Surrogate-model predictions

In(001) deposited on Zr5Te4(110)
functional: surrogate r2SCAN+rVV10
work of separation (WoS): 0.98 J/m²

I41/amd Sn(110) on Fm-3m YH2(111)
functional: surrogate r2SCAN+rVV10
work of separation (WoS): 1.37 J/m²

ThIr5(10-10) deposited on BaTe3(100)
functional: surrogate r2SCAN+rVV10
remark: this method failed a lab check: work of separation
work of separation (WoS): 2.78 J/m²

SrNb4O6(001) deposited on KLaO2(10-14)
functional: surrogate r2SCAN+rVV10
remark: this method failed a lab check: work of separation
work of separation (WoS): 0.84 J/m²